Estimates, from a fitted model

For each compound: ML-estimated polycrystalline Young's modulus [GPa]; ML-estimated enthalpy of formation from the elements [eV per atom]; ML-estimated volume per atom [Å^3]; ML-estimated Debye temperature [K]; ML-estimated melting point [K]
CoCrPd = 209 -0.01 12.99 390 1543
Ta₀.₅₄Ti₀.₂₂₂Fe₀.₁₄₈Al₀.₀₉ = 214 -0.18 16.56 322 1904
Ta₀.₃₃Pt₀.₀₃₃₅Fe₀.₃₀₁₅Al₀.₃₃₅ = 248 -0.38 14.48 387 1882
VRu2B = 410 -0.49 11.48 555 2168
Ni2C = 189 0.07 9.23 448 1393
BaZn₂ (Imma) = 28.7 -0.22 26.6 160 809
ordered Zr₀.₅Ti₀.₅S₂ (Pbcn) = 65 -1.58 20.8 305 1420
Ti₃Si₀.₂₇Ge₀.₇₃C₂ (P6₃/mmc) = 318 -0.90 12.19 731 2472
Mg0.9Ni0.1 = 58 -0.05 21.4 378 846
Tb2SrGa2O7 = 198 -3.14 12.51 487 1903
LuGaPt4 = 192 -0.86 16.44 244 1848
Ba₇Si₃₉ = 111 -0.21 20.3 416 1278
Fe₆V₇ = 198 -0.16 12.28 465 1690
CoFe2MoO6 = 112 -1.69 11.02 391 1375
Ta0.9Ti0.1C0.994 = 523 -0.76 10.95 615 3751
GePt₅ = 156 -0.19 15.03 215 1439